Estimated by a model fitted to DFT

Task: estimate the ML-estimated r²SCAN+rVV10 result for the cubic YPo(100)/cubic Pd13Te3(100) interface.
Answer: work of separation 2.5 J/m²

Q: What does ML-estimated r²SCAN+rVV10 give for Sb(0001) on BN(110) (zinc blende structure) (remark: this method failed its lab check)?
A: The work of separation is 0.5 J/m².

Task: estimate the ML-estimated r²SCAN+rVV10 result for the pyrochlore Bi2Ir2O7(111)/tetragonal ZrO2(101) interface (remark: this method failed a lab check: work of separation).
Answer: work of separation 2.4 J/m²

Task: estimate the ML-estimated r²SCAN+rVV10 result for the cubic LuS(100)/C15 MgCu2(100) interface.
Answer: work of separation 1.6 J/m²

Task: estimate the ML-estimated r²SCAN+rVV10 result for P2/c InTaO4(010) on P-3m1 CaMg2N2(10-11).
Answer: work of separation 1.3 J/m²

Task: estimate the ML-estimated r²SCAN+rVV10 result for the FeB-type ZrGe(001)/orthorhombic Ru2Si(001) interface.
Answer: work of separation 3.2 J/m²

Q: What does ML-estimated r²SCAN+rVV10 give for Ce(111) deposited on YB-ended YB2(11−21) (remark: this method has passed no lab check, and failed one on pairs that react)?
A: The work of separation is 2.7 J/m².

Task: estimate the ML-estimated r²SCAN+rVV10 result for the orthorhombic SrCaSi(100)/cubic CaF2(111) interface.
Answer: work of separation 0.4 J/m²

Q: What does ML-estimated r²SCAN+rVV10 give for the chalcopyrite CuInTe2(001)/cubic BaO(100) interface?
A: The work of separation is 0.5 J/m².

Task: estimate the ML-estimated r²SCAN+rVV10 result for the hexagonal LaGa2(0001)/orthorhombic BaCu2Se2(101) interface (remark: this method failed a lab check: work of separation).
Answer: work of separation 2 J/m²

Task: estimate the ML-estimated r²SCAN+rVV10 result for the tetragonal MoSi2(110)/trigonal Co2AlSi2(01-11) interface.
Answer: work of separation 3.1 J/m²

Q: What does ML-estimated r²SCAN+rVV10 give for the orthorhombic Nb3B4(101)/tetragonal HfO2(101) interface (remark: this method failed a lab check: work of separation)?
A: The work of separation is 2.4 J/m².

Q: What does ML-estimated r²SCAN+rVV10 give for the monoclinic Nb2Se(100)/hexagonal Hf5Al3N(10-10) interface?
A: The work of separation is 2.5 J/m².

Q: What does ML-estimated r²SCAN+rVV10 give for the rhombohedral NiBr2(0001)/orthorhombic AlInN2(010) [wurtzite (10-10)] interface?
A: The work of separation is 0.4 J/m².

Task: estimate the ML-estimated r²SCAN+rVV10 result for the hexagonal Ta2AlC(0001)/orthorhombic W2C(010) interface.
Answer: work of separation 5.7 J/m²

Task: estimate the ML-estimated r²SCAN+rVV10 result for Ni(111) on PbF2(110) (fluorite structure) (remark: this method failed a lab check: a work of adhesion's change between two substrates).
Answer: work of separation 0.7 J/m²

Task: estimate the ML-estimated r²SCAN+rVV10 result for the hexagonal Mg(0001)/paraelectric BaAl2O4(0001) interface (remark: this method failed a lab check: work of separation).
Answer: work of separation 1.1 J/m²

Task: estimate the ML-estimated r²SCAN+rVV10 result for the chalcopyrite-type CuPN2(100)/rhombohedral Bi2Te2Se(0001) interface.
Answer: work of separation 0.6 J/m²

Task: estimate the ML-estimated r²SCAN+rVV10 result for the orthorhombic CoGe2(111)/cubic AlAs(110) interface (remark: this method failed a lab check: work of separation).
Answer: work of separation 1.2 J/m²

Q: What does ML-estimated r²SCAN+rVV10 give for the tetragonal ZrAl3(101)/L12 CuAu3(100) interface?
A: The work of separation is 3.4 J/m².

Q: What does ML-estimated r²SCAN+rVV10 give for the orthorhombic ZrGe2(010)/tetragonal BaTiO3(100) interface (remark: this method failed a lab check: work of separation)?
A: The work of separation is 1.9 J/m².

Task: estimate the ML-estimated r²SCAN+rVV10 result for the NaCl-type ErAs(100)/monoclinic MoO2(010) interface.
Answer: work of separation 1.3 J/m²

Task: estimate the ML-estimated r²SCAN+rVV10 result for Im-3m W(110) on Cmcm FeAl6(001).
Answer: work of separation 4.4 J/m²

Task: estimate the ML-estimated r²SCAN+rVV10 result for the tetragonal CuAl2(110)/tetragonal Fe2B(101) interface.
Answer: work of separation 3.3 J/m²

Q: What does ML-estimated r²SCAN+rVV10 give for Pnma NiSi(011) on Pnma SrIn2O4(001) (remark: this method failed a lab check: work of separation)?
A: The work of separation is 2.1 J/m².

Task: estimate the ML-estimated r²SCAN+rVV10 result for Cmcm FeAl6(001) on P-1 Te3SeO8(001) (remark: this method failed a lab check: work of separation).
Answer: work of separation 1.2 J/m²

Q: What does ML-estimated r²SCAN+rVV10 give for the delafossite PtCoO2(01-12)/fcc Pb(111) interface?
A: The work of separation is 1.6 J/m².

Task: estimate the ML-estimated r²SCAN+rVV10 result for P63/mmc Cr2AlC(0001) on Pm-3m TiRe(110).
Answer: work of separation 6 J/m²

Task: estimate the ML-estimated r²SCAN+rVV10 result for Cd(0001) deposited on HfGeO4(001) (remark: this method failed a lab check: a work of adhesion's change between two substrates).
Answer: work of separation 0.5 J/m²

Task: estimate the ML-estimated r²SCAN+rVV10 result for the perovskite Ti3AlN(110)/cubic Lu2Ti2O7(110) interface (remark: this method failed a lab check: work of separation).
Answer: work of separation 2.3 J/m²

Q: What does ML-estimated r²SCAN+rVV10 give for Li(110) on Al2SiO5(101) (andalusite structure) (remark: this method failed a lab check: a work of adhesion's change between two substrates)?
A: The work of separation is 1.6 J/m².

Q: What does ML-estimated r²SCAN+rVV10 give for the orthorhombic SrSnO3(001)/orthorhombic LaGaO3(100) interface?
A: The work of separation is 3.1 J/m².